Surrogate-model predictions

Within ML-HSE06, Cl substituting O and migrating via a O vacancy with charge +3 in tetragonal ZrO2 is found to have a long-range migration barrier of 1.46 eV.
Si atom at an interstitial site with charge 0 in zinc-blende ZnTe was studied in ML-estimated HSE06, where its migration barrier equals 0.54 eV.